Estimates from a network trained on simulations for materials that may not exist (not calculations).

ML-r²SCAN gives Ni7Sb (space group Fm-3m, No. 225) a phonon-limited resistivity at 300 K of 19.4 μΩ cm.
ML-r²SCAN predicts that Tc6O (space group P-31m) has a phonon-limited resistivity at 300 K of 28.2 μΩ cm.